amorphous Ti85Ga15 oxide by ML-DFT-r2SCAN (remark: a learned potential made the glass) => static dielectric constant 28
glassy Zn0.68Ga0.18In0.09Bi0.05O1.16 by ML-DFT-r2SCAN (remark: a learned potential made the glass) => static dielectric constant 13
amorphous Al40N36K14Si10 oxide by ML-DFT-r2SCAN (remark: a learned potential made the glass) => static dielectric constant 6.3
amorphous Ge51Zn27In22 oxide by ML-DFT-r2SCAN (remark: a learned potential made the glass) => static dielectric constant 11
amorphous Ge26Sb6Se68 by ML-DFT-r2SCAN (remark: a learned potential made the glass) => static dielectric constant 9
glassy Ga0.1Ge0.21P0.13Te0.56 by ML-DFT-r2SCAN (remark: a learned potential made the glass) => static dielectric constant 24
glassy Ca0.82Zn0.18O by ML-DFT-r2SCAN (remark: a learned potential made the glass) => static dielectric constant 14
glassy Sc0.85Si0.15O1.57 by ML-DFT-r2SCAN (remark: a learned potential made the glass) => static dielectric constant 17
glassy Si0.5As0.28S0.22 by ML-DFT-r2SCAN (remark: a learned potential made the glass) => static dielectric constant 11
glassy Ga0.58Ta0.31Ti0.11O1.865 by ML-DFT-r2SCAN (remark: a learned potential made the glass) => static dielectric constant 14
amorphous Ga14Ge27As9Ta50 by ML-DFT-r2SCAN (remark: a learned potential made the glass) => static dielectric constant 19
glassy Si0.73Li0.27O1.595 by ML-DFT-r2SCAN (remark: a learned potential made the glass) => static dielectric constant 5.0
glassy Ga0.53In0.24Sn0.23O1.61 by ML-DFT-r2SCAN (remark: a learned potential made the glass) => static dielectric constant 14
glassy Zr0.48Y0.25Lu0.15Si0.12O1.8 by ML-DFT-r2SCAN (remark: a learned potential made the glass) => static dielectric constant 18
glassy Ti0.23Si0.39Se0.38 by ML-DFT-r2SCAN (remark: a learned potential made the glass) => static dielectric constant 13
amorphous Si60Mg24Zr16 oxide by ML-DFT-r2SCAN (remark: a learned potential made the glass) => static dielectric constant 7.3